Approximate values from a learned model (not simulated directly).

compound; space group; system; functional; remark; (+1/0) thermodynamic transition level above the valence band edge [eV]
Ca5Mg4O9; P4/nmm; Ca vacancy; ML-HSE; further charges may be stable; 0.3
orthorhombic Al2 Mg1 O4; Pnma, no. 62; Al on the Mg site (AlMg); ML-HSE; further charges may be stable; 6.0
monoclinic Hf3 O16 Ti1 Zr4; P21, no. 4; vacant Ti site (VTi); ML-HSE; further charges may be stable; 1.1
orthorhombic In2 O5 Sr2; Ima2, no. 46; F atom occupying an O lattice site (FO); ML-HSE; further charges may be stable; 2.3
rhombohedral Ag2 Bi1 Nd1 Te4; R-3m, no. 166; Bi on the Ag site (BiAg); ML-r2SCAN+rVV10 with HSE06 band edges; "further charges may be stable; 4f levels left out"; 0.8
triclinic Cl8 Cs1 H2 Sb1; P-1, no. 2; Sb interstitial (Sb_{i}); ML-HSE; further charges may be stable; 2.1
SnSiSe3; Ibam; Se vacancy; ML-HSE; further charges may be stable; 0.3
wurtz-stannite Cu2HgSiSe4; -; F atom occupying a Se lattice site (FSe); ML-HSE; further charges may be stable; 1.0
tetragonal Ge1 Mg4 S5; I-4m2, no. 119; S on the Ge site (SGe); ML-HSE; further charges may be stable; 0.3
GeTe; R3m; As on Ge's site; ML-r2SCAN+rVV10 with HSE06 band edges; further charges may be stable; 0.6
monoclinic Ca4 O9 Ta2; P21/c, no. 14; Li atom occupying a Ca lattice site (LiCa); ML-DD-RSH-CAM; further charges may be stable; 1.8
monoclinic O14 P5 Tm1; C2/c, no. 15; vacant O site (VO); ML-DD-RSH-CAM; "further charges may be stable; 4f levels left out"; 4.3
tetragonal B1 Cu2 In1 S4; I-4, no. 82; B on the In site (BIn); ML-HSE; further charges may be stable; 0.0
cubic Be1 S4 Y2; Fd-3m, no. 227; Be on the S site (BeS); ML-HSE; further charges may be stable; 1.8
monoclinic N1 O1 S2 Sc3; C2/m, no. 12; Se atom occupying a N lattice site (SeN); ML-HSE; further charges may be stable; 2.9
rhombohedral Ba2 O16 Zr7; R-3, no. 148; F atom occupying an O lattice site (FO); ML-r2SCAN with HSE06 band edges; further charges may be stable; 4.9